formula; symmetry; case; method; result
LaLu3S6; P21/m; (30-1) surface, from the bulk band edges; ML-HSE06; E_vac − E_VBM 6.7 eV
Sr₂C₄AgIn₃; P3̄m1, #164; -; ML-r2SCAN; plasma energy ħω_p 3.6 eV